{"compound": "Sr7Bi2Mo3O16", "space_group": "P-1", "method": "ML-r2SCAN+U and HSE06", "maximum IR mode intensity [km/mol]": 3386}